Surrogate-model predictions for real and hypothetical materials (not simulated directly)

formula, symmetry, system, functional, remark, result
Zr3NbO, P4/mbm, (201) surface, ML-GGA-PBEsol, -, work function Φ 3.66 eV
Se₀.₃₈Ge₀.₃₃Sb₀.₁₅S₀.₁₄ glass, -, -, an ML model of a learned potential, -, density 4.54 g/cm³
amorphous As oxynitride with 20% N, -, -, an ML model of a learned potential, -, density 3.91 g/cm³
Y₂HfSi₃, C222₁, -, ML-r²SCAN+rVV10, -, formation enthalpy -0.82 eV/atom
barium in tungsten at 600 K, -, -, ML-r²SCAN, -, GB segregation free energy -3.08 eV
I-42d AgAlTe2(110) on Pbca PdS2(001), -, -, ML-r²SCAN+rVV10, this method failed a lab check, ideal work of separation 0.26 J/m²
Pd(111)/Ta₃N₅(011) interface, -, -, ML-r²SCAN+rVV10 with HSE06 band edges, -, n-type Schottky barrier height 0.52 eV
Sr₂MnTiO₆(101) surface, I4/m, from the bulk band edges, ML-r²SCAN+U, -, ionisation energy 4.73 eV
VW₃, Fm3̄m, "V and W on each other's sites, charge: 0", ML-r²SCAN, -, E_f (close antisite pair) -0.02 eV
diamond(111) contacted by Pt₃In, -, -, ML-r²SCAN, -, interfacial energy σ 3.78 J/m²
CaRhB₄, Cmmm, -, ML-r²SCAN, -, plasma frequency 3.25 eV
SrO₂, Pnma, N-on-O substitution (N_O), ML-DD-RSH-CAM, further charges may be stable, transition level ε(-/0) measured from the VBM 4.72 eV
Sc6P5S, C2/m, (100) surface, ML-r²SCAN, -, γ_surf 0.82 J/m²
monolayer PtTe2 on W(100), -, -, ML-r²SCAN+rVV10, -, Wad (unrelaxed) 3.24 J/m²
BaAg₂BiF₈, Pmn2₁, -, ML-r²SCAN, -, estimated energy band gap 0.00 eV
CsRb₃Cu₄Cl₁₂(111) surface, Pm, -, ML-r²SCAN+rVV10, -, γ_surf 0.25 J/m²
K₀.₅Na₀.₅NbO₃/KTa₀.₇₅Sb₀.₂₅O₃ heterostructure grown on SrTiO₃(001), -, -, an ML model of a dielectric-dependent hybrid + SOC, this method failed a lab check, valence-band offset (first layer minus the second layer) 0.44 eV
AlSi₅SbPt₉Rh, I4/mmm, -, ML-r²SCAN, -, formation enthalpy -0.71 eV/atom
Rb₆V₄InFeO₂₀, P2₁, -, ML-r²SCAN, -, formation enthalpy -2.08 eV/atom
Sr₂Ti₄NbSn₂Ru₉, R3m, -, ML-r²SCAN, -, formation enthalpy -0.40 eV/atom
Cu₂Ge₃Bi₄Te₁₂, P1, Bi-on-Ge antisite defect (Bi_Ge), ML-HSE, further charges may be stable, transition level ε(0/+) measured from the VBM 0.59 eV
Al₀.₄₈Hf₀.₃₈La₀.₀₈Si₀.₀₆O₁.₇₂ glass, -, -, ML-r²SCAN+rVV10, a learned potential made the glass, tensile modulus 135 GPa
Tl₂P₂S₆(100) surface, Immm, -, ML-r²SCAN, -, γ_surf 0.11 J/m²
Rb3CaCe2S6, I-42m, -, ML-HSE, -, estimated energy band gap 0.04 eV